Rough figures, taken from calculations and perturbed at random

approximate hybrid DFT (HSE06) predicts that Br migration by the interstitial mechanism in HfSiO4 in I41/amd (zircon-type, charge -1) (remark: In r2SCAN a form with the displaced host atom further from the guest, or the host further rearranged, lies up to 1.1 eV below the lowest compact form) has a barrier to migration in the [0 0 1] direction of 0.16 eV. approximate DFT (r2SCAN) gives vacancy-assisted diffusion of substitutional gallium on calcium sites in calcium fluoride in Fm-3m, cubic (fluorite-type, 1- charge state) a 3D migration barrier of 1.29 eV. approximate DFT (r2SCAN) gives interstitial boron (B_i) diffusion in yttrium oxyfluoride in R-3m, rhombohedral (rhombohedral, 1- charge state) (remark: At the lowest form the closed shell isn't the lowest electronic state) a migration energy barrier Em parallel to the (0 0 1) plane of 0.94 eV. approximate hybrid DFT (HSE06) predicts that interstitial gallium (Ga_i) diffusion in ordered Si0.5Ge0.5 in F-43m, cubic (ordered zinc-blende, 1+ charge state) has a 3D migration barrier of 1.42 eV. approximate DFT (r2SCAN) predicts that interstitial aluminum (Al_i) diffusion in gallium arsenide in F-43m, cubic (zinc-blende, 3+ charge state) has a 3D migration barrier of 1.19 eV. approximate DFT (r2SCAN) predicts that Al migration by the interstitial mechanism in Si2N2O in Cmc21 (orthorhombic, charge +3) has a barrier to migration in the [0 0 1] direction of 1.04 eV. approximate hybrid DFT (HSE06) predicts that P migration by the interstitial mechanism in BN in P63/mmc (hexagonal, charge +1, unpaired electrons: 2) has a migration energy barrier Em parallel to the (0 0 1) plane of 0.4 eV. approximate hybrid DFT (HSE06) gives interstitial zinc (Zn_i) diffusion in aluminum oxide in C2/m, monoclinic (θ-phase, 2+ charge state) a barrier to migration in the [0 1 0] direction of 1.09 eV. approximate DFT (r2SCAN) predicts that Mg migration by the interstitial mechanism in InGaZnO4 in P2/m (ordered crystalline, charge +2) has a barrier to migration in the [0 1 0] direction of 1.06 eV. approximate DFT (r2SCAN) predicts that interstitial tantalum (Ta_i) diffusion in silicon carbide in F-43m, cubic (3C, 4+ charge state, unpaired electrons: 1) has a 3D migration barrier of 2.66 eV. approximate DFT (r2SCAN) predicts that B migration by the interstitial mechanism in ZrO2 in P42/nmc (tetragonal, charge +3) (remark: With this defect the whole of the smaller supercell can distort from the tetragonal structure, and fall in r2SCAN by 0.2 eV) has a migration energy barrier Em parallel to the (0 0 1) plane of 0.69 eV. approximate hybrid DFT (HSE06) predicts that interstitial sulfur (S_i) diffusion in hafnia in Pca21, orthorhombic (polar orthorhombic, 2+ charge state) has a barrier to migration in the [0 0 1] direction of 1.15 eV.